A fitted model's guesses (not first-principles results)

La2MnCrO6(111) surface (P-1) by ML-r²SCAN -> ionisation energy 4.50 eV
film of Nb3Au2 on AlN(0001) by ML-r²SCAN with HSE06 band edges (remark: this method failed a lab check) -> n-type Schottky barrier 2.51 eV